{"compound": "Hg0.6875Zn0.3125Te/CdTe on CdTe(001)", "method": "ML-HSE06 + SOC", "remark": "this method failed a lab check", "VBO (Hg0.6875Zn0.3125Te relative to CdTe) [eV]": 0.39}